{"compound": "Au3Hg", "space_group": "No. 194", "system": "(0001) surface plane", "method": "ML-r2SCAN", "electron work function [eV]": 4.8}
{"compound": "F-43m BAs(111)B on Pnnm PtO2(110), fit 2", "method": "ML-r2SCAN+rVV10 with HSE06 band edges", "valence band step from PtO2 to BAs [eV]": 0.9}
{"compound": "LiNH2", "space_group": "I-4", "method": "ML-r2SCAN", "high-frequency dielectric constant": 2.5}
{"compound": "ordered Mg0.5Hg0.5I", "space_group": "No. 166", "method": "ML-r2SCAN and r2SCAN+rVV10", "total (electronic + ionic) dielectric constant": 9}
{"compound": "Immm Rb2PtS2(001) on Immm RbO(011)", "method": "ML-r2SCAN+rVV10 with HSE06 band edges", "valence band step from RbO to Rb2PtS2 [eV]": 0.2}
{"compound": "Au(111)–monolayer arsenene interface", "method": "ML-r2SCAN+rVV10", "work of adhesion W_adh for rigid separation [J/m^2]": 0.8}
{"compound": "Co3O4(110) (Fd-3m) deposited on SiO2(101) (I-42d)", "method": "ML-r2SCAN+rVV10 with HSE06 band edges", "valence band step from SiO2 to Co3O4 [eV]": 2.1}
{"compound": "AgGa5O8", "space_group": "No. 216", "method": "ML-r2SCAN", "estimated VBM–CBM gap [eV]": 0.6}
{"compound": "Cs3Hf15TlO12", "space_group": "P1", "method": "ML-r2SCAN+rVV10", "enthalpy of formation [eV atom⁻¹]": -2.2}
{"compound": "Pr2Mo2Sn3", "space_group": "No. 63", "method": "ML-r2SCAN", "bulk resistivity at room temperature [micro-ohm cm]": 123}
{"compound": "Sn4Se", "space_group": "No. 166", "method": "ML-r2SCAN", "K0 [GPa]": 43}
{"compound": "β-Al1.25In0.5Ga0.25O3/β-AlxIn1−xGaO3 (x = 0.5) heterojunction on β-Ga2O3(010)", "method": "an ML model of a dielectric-dependent hybrid+SOC", "remark": "this method failed a lab check", "conduction band step from β-Al1.25In0.5Ga0.25O3 to β-Al0.5In0.5GaO3 [eV]": -0.5}
{"compound": "amorphous Ga0.52La0.27Al0.21O1.5", "method": "ML-r2SCAN", "remark": "a learned potential made the glass", "E_form [eV atom⁻¹]": -2.8}
{"compound": "Ca2BiF", "space_group": "No. 14", "system": "interstitial H atom (H(i))", "method": "ML-r2SCAN+rVV10 with HSE06 band edges", "remark": "further charges may be stable", "(0/-) charge transition level above the VBM [eV]": 0.5}
{"compound": "ZrCo4Ir5", "space_group": "No. 83", "method": "ML-r2SCAN", "K0 [GPa]": 251}
{"compound": "BaCNSBr(H2O) (2L)", "method": "ML-r2SCAN+rVV10", "remark": "this method failed a lab check", "interfacial work of separation [J/m^2]": 0.51}
{"compound": "Ni3RuPt2", "space_group": "No. 12", "method": "ML-r2SCAN", "enthalpy of formation [eV atom⁻¹]": 0.0}
{"compound": "As4S3", "space_group": "No. 62", "method": "ML-r2SCAN+D4", "K0 [GPa]": 10}
{"compound": "Pm-3m TmIn3(100) on P63mc BeO(10-10)", "method": "ML-r2SCAN+rVV10 with HSE06 band edges", "remark": "this method failed a lab check; 4f levels left out", "n-type SBH [eV]": 4.3}
{"compound": "Rb4Mg3H10", "space_group": "No. 64", "system": "Li incorporated on the Mg sublattice (LiMg)", "method": "ML-DD-RSH-CAM", "remark": "further charges may be stable", "(+/0) charge transition level above the VBM [eV]": 1.7}
{"compound": "Ba2SrCa2C2N6", "space_group": "No. 15", "system": "(11-1) surface plane", "method": "ML-r2SCAN", "surface energy γ [J/m^2]": 0.7}
{"compound": "K2Li3Zn3Pt5Se3", "space_group": "R3m", "system": "neutral K vacancy, K-rich", "method": "ML-r2SCAN", "formation energy E_f [eV]": 1.9}
{"compound": "AgClO4·H2O", "space_group": "No. 61", "method": "ML-r2SCAN", "r2SCAN electronic dielectric constant": 2.7}
{"compound": "GeNb2Ag", "space_group": "No. 71", "method": "ML-r2SCAN", "shear modulus G [GPa]": 57}
{"compound": "SrY4Rh5", "space_group": "No. 123", "method": "ML-r2SCAN", "K0 [GPa]": 98}
{"compound": "amorphous TeO2-MgO-Ga2O3 (29.2 mol% MgO and 4.2 mol% Ga2O3, balance TeO2)", "method": "ML-r2SCAN+rVV10", "remark": "a learned potential made the glass", "E_form [eV atom⁻¹]": -1.6}
{"compound": "β-Al0.75In0.5Ga0.75O3/β-(AlxGa1−x)2O3 (x = 0.125) heterojunction on β-AlIn0.25Ga0.75O3(−201)", "method": "an ML model of a dielectric-dependent hybrid+SOC", "remark": "this method failed a lab check", "valence band step from β-Al0.25Ga1.75O3 to β-Al0.75In0.5Ga0.75O3 [eV]": 0.3}
{"compound": "C20H23N3O6S2", "space_group": "No. 1", "method": "ML-r2SCAN+rVV10 and HSE06", "high-frequency dielectric constant": 2.8}
{"compound": "amorphous Si0.43Ti0.32Ge0.25O2", "method": "ML-r2SCAN+rVV10", "remark": "a learned potential made the glass", "gravimetric density [g/cm³]": 3.0}
{"compound": "Na4SnSe4", "space_group": "P-421c", "method": "ML-r2SCAN", "total (electronic + ionic) dielectric constant": 9}
{"compound": "ZnGa2Se4", "space_group": "No. 82", "method": "ML-r2SCAN+rVV10", "enthalpy of formation [eV atom⁻¹]": -0.8}
{"compound": "Sr2GaAsN4", "space_group": "No. 31", "system": "N-on-Ga antisite (NGa)", "method": "ML-r2SCAN with HSE06 band edges", "remark": "further charges may be stable", "(+/0) charge transition level above the VBM [eV]": 1.0}